Q: What does ML-r²SCAN give for strontium gold germanide (Sr2Au6Ge3) (#167)?
A: The formation energy per atom is -0.46 eV/atom.

Q: What does ML-r²SCAN with HSE06 band edges give for N on P's site in InSiP3 (Pnma) (in the growth that favours it most) (remark: further charges may be stable)?
A: The ΔHf (EF = E_VBM + Eg/2) is 1.87 eV.

Q: What does ML-r²SCAN give for ScNbO4 (P4/ncc)?
A: The shear modulus is 57 GPa.

Q: What does ML-r²SCAN give for glassy Se0.54As0.23Ge0.13P0.1 (remark: a learned potential made the glass)?
A: The total dielectric constant (electronic + ionic) is 10.4.